# Estimates from a network trained on simulations for real and hypothetical materials (not calculations)

[ML-r2SCAN+rVV10] Th5V3Tc6Ge6 (space group Fm-3m): bulk modulus = 149 GPa
[ML-r2SCAN+rVV10] a-Ti0.21Si0.43Te0.36 (remark: a learned potential made the glass): Young's modulus = 45 GPa
[ML-r2SCAN+rVV10] Mg3HgSe3S (space group R3m): predicted band gap = 1.6 eV
[ML-r2SCAN meta-GGA] Sc4RuPd3 (space group P4/mmm): bulk modulus = 129 GPa